| formula | method | remark | result |
|---|---|---|---|
| KNbO3/BaZr0.75Ti0.25O3 on GdScO3(001) | an ML model of a dielectric-dependent hybrid with spin–orbit coupling | this method failed a lab check | barrier height for holes going from KNbO<sub>3</sub> to BaZr<sub>0.75</sub>Ti<sub>0.25</sub>O<sub>3</sub> 0.22 eV |
| PbZr0.25Ge0.75O3/SrSnO3 on SrTiO3(001) | an ML model of a dielectric-dependent hybrid with spin–orbit coupling | this method failed a lab check | barrier height for holes going from PbZr<sub>0.25</sub>Ge<sub>0.75</sub>O<sub>3</sub> to SrSnO<sub>3</sub> 1.48 eV |
| β-Al1.25In0.5Ga0.25O3/β-Al0.5In0.25Ga1.25O3 on β-Ga2O3(001) | an ML model of a dielectric-dependent hybrid with spin–orbit coupling | this method failed a lab check | barrier height for holes going from β-Al<sub>1.25</sub>In<sub>0.5</sub>Ga<sub>0.25</sub>O<sub>3</sub> to β-Al<sub>0.5</sub>In<sub>0.25</sub>Ga<sub>1.25</sub>O<sub>3</sub> -0.18 eV |
| lead hafnate/PbSn<sub>0.5</sub>Hf<sub>0.5</sub>O<sub>3</sub> heterojunction, coherently strained to (001)-oriented KTaO<sub>3</sub> | an ML model of a dielectric-dependent hybrid with spin–orbit coupling | this method failed a lab check | barrier height for holes going from PbHfO<sub>3</sub> to PbHf<sub>0.5</sub>Sn<sub>0.5</sub>O<sub>3</sub> 0.19 eV |